Compound; Symmetry; Case; Method; Remark; Result
Cs4Tb14Se14S7; C2/m; -; ML-r²SCAN; 4f levels left out; estimated band gap 0.0 eV
CuCr2TiTe6; P-3m1; chromium–titanium anti-site defect pair, charge: 0; ML-r2SCAN+rVV10; -; energy to exchange two nearby atoms 0.1 eV
BiGaTe; Cm; fluorine-on-tellurium substitution, growth conditions most conducive to defect formation; ML-r2SCAN+rVV10 with HSE06 band edges; further charges may be stable; formation energy with Fermi level in mid gap 1.5 eV
amorphous Zn51P42Co7 oxide; -; -; ML-r²SCAN; a learned potential made the glass; static dielectric constant 8
BeGeAsP; I212121; -; ML-HSE; -; electronic permittivity 10
Y2HfGePtO9; Cc; -; ML-HSE; -; estimated band gap 3.8 eV
stack of two HfTe2 monolayers; -; -; ML-r2SCAN+rVV10; this method failed a lab check; work of separation 0.31 J/m²
Ta2GaHf3N3; C2/m; (20-3)-oriented surface; ML-r²SCAN; -; surface energy 1.9 J/m2
LiF; Pnma; -; ML-TASK; -; estimated band gap 7.6 eV
FrPd2Te3; R-3m; (01-18)-oriented surface; ML-r²SCAN; -; ionization energy 4.3 eV
Rb2SnTe5; I4/mcm; -; ML-r2SCAN+rVV10; -; hole mass 0.7 m_e
Hf15Ti3Be3Au2; P-1; -; ML-r²SCAN; -; plasma frequency 1.9 eV
a-Fe39Si19N33H9 (at.%, mass density 2.627 g cm⁻³); -; -; ML-r2SCAN+rVV10; a learned potential made the glass; Young's modulus 200 GPa
Co3Ir7; C2/m; (11-2)-oriented surface; ML-RPBE; -; adsorption energy of CH3 by RPBE 0.7 eV
ordered Sn0.125Ge0.875Te; R3m; antimony-on-tin substitution; ML-HSE; further charges may be stable; transition level above valence band (+1/0) 0.5 eV
VCoNiAl; F-43m; -; ML-r²SCAN; -; shear modulus 93 GPa
Tm0.8La0.2O1.5/GaN interface; -; -; ML-r2SCAN with hybrid band edges; "a learned potential made the glass; this method failed a lab check; 4f levels left out"; electron barrier 1.5 eV
V3Ga8Sb7Pt42; Pmma; -; ML-GGA-PBEsol; -; shear modulus 71 GPa
Co4Si7P; P3m1; -; ML-r²SCAN; -; phonon-limited resistivity at 300 K 14 μΩ cm
Mn8Cr3Si3Sb7O36; P42nm; (110)-oriented surface; an ML model of the study of adsorption in HSE06 (starting from r2SCAN's structures); -; adsorption energy of H by HSE06 -1.6 eV
Ge2MoO6; Cmmm; -; ML-HSE; without LO-TO splitting; highest zone-center phonon frequency 842 cm-1
Cr2SiB2; Cmmm; -; ML-r²SCAN; -; estimated band gap 0.0 eV
Ca2HfO4; Pbam; calcium–hafnium anti-site defect pair, charge: 0; ML-r²SCAN; -; energy to exchange two nearby atoms 1.4 eV
Co(0001) on MgAl2O4(001) (spinel structure); -; -; ML-r2SCAN+rVV10; this method failed a lab check; work of separation 0.9 J/m²